Estimates from a network trained on simulations for known or invented materials

| formula | space group | theory | bulk modulus B [GPa] |
|---|---|---|---|
| monoclinic Eu$_2$Ni$_2$Sn$_2$N | #12 | ML-DFT (r2SCAN) | 69 |
| triclinic Ag$_2$Zr$_4$O$_9$ | #2 | ML-DFT (PBEsol) | 117 |